Approximate values: calculated results with some random noise added.

We report the approximate DFT-HSE06 binding energy (positive if they attract) (between neutral defects) for Ge on Si's site next to Mg on Si's site in alpha-quartz SiO2 (P3221) (remark: the host may rearrange around Mg_Si(0)) as about 0.99 eV.
Turning to the Au_Si-Sn_Si complex in diamond cubic Si, the approximate DFT-HSE06 binding energy (positive if they attract) (between neutral defects) amounts to about 0.11 eV.
We report the approximate DFT-HSE06 binding energy (positive if they attract) (between neutral defects) for In on Zn's site next to interstitial H in zinc-blende ZnSe (F-43m) as 2.37 eV.
The approximate DFT-HSE06 value of the binding energy (positive if they attract) (between neutral defects) for the F_O-Hf_Ga complex in β-Ga2O3 (C2/m) is -0.69 eV.
Result for S on Si's site next to interstitial O in diamond cubic Si (Fd-3m), approximate DFT-HSE06 level, binding energy (positive if they attract) (between neutral defects): 0.8 eV.
Within the approximate DFT-HSE06 approximation, the binding energy (positive if they attract) (between neutral defects) for the Zr_Si-F_i complex in alpha-quartz SiO2 (remark: Zr_Si–F_i can rearrange into a lower defect; F_i can rearrange into a lower defect) takes the value about 0.98 eV.
Approximate DFT-HSE06 binding energy (positive if they attract) (between neutral defects) for the Si_B-H_i complex in c-BAs: about 2.31 eV.
For reference, the approximate DFT-HSE06 binding energy (positive if they attract) (between neutral defects) for Mg on Zn's site next to interstitial H in InGaZnO4 (P2/m, an ordered alloy) is about 0.18 eV.
Here the binding energy (positive if they attract) (between neutral defects) for the N_O-V_O complex in θ-Al2O3 is given by approximate DFT-HSE06 as 1.28 eV.
Using approximate DFT-HSE06, we find that the binding energy (positive if they attract) (between neutral defects) for the Hf_Al-N_O complex in sapphire (Al2O3) is 4.94 eV.
The short answer is that the approximate DFT-HSE06 binding energy (positive if they attract) (between neutral defects) for the Sb_Sn-Sb_Sn complex in rutile SnO2 (P42/mnm) is -0.14 eV.
Applied to the Si_Ga-F_i complex in wurtzite GaN (P63mc) (remark: F_i can rearrange into a lower defect), approximate DFT-HSE06 gives the binding energy (positive if they attract) (between neutral defects) as about 3.13 eV.
For a system consisting of the O_S-Se_S complex in 2H-MoS2, the approximate DFT-HSE06 binding energy (positive if they attract) (between neutral defects) is 0.2 eV.
Method: approximate DFT-HSE06; property: binding energy (positive if they attract) (between neutral defects); structure: Sc on Si's site next to a vacancy of C in 4H-SiC (P63mc); value: 3.5 eV.
Density functional theory with approximate DFT-HSE06 puts the binding energy (positive if they attract) (between neutral defects) for the B_C-V_Si complex in β-SiC (remark: B_C–v_Si(0) can rearrange into a lower defect; v_Si can rearrange into a lower defect) at about 2.13 eV.
According to approximate DFT-HSE06, the binding energy (positive if they attract) (between neutral defects) for the C_O-Si_Hf complex in monoclinic HfZrO4 (Pc, an ordered alloy) equals about 1.7 eV.
In the case of the As_C-P_C complex in cubic diamond (C) (remark: As_C–P_C(0) has rearranged away from the named sites; the host may rearrange around As_C–P_C(0)), the binding energy (positive if they attract) (between neutral defects) from approximate DFT-HSE06 is about 1.51 eV.
